{"formula": "film of cubic LaPt2(110) on cubic FeS2(100)", "xc": "ML-r²SCAN+rVV10 with HSE06 band edges", "remark": "this method failed a lab check", "Schottky barrier to the valence band [eV]": 1.7}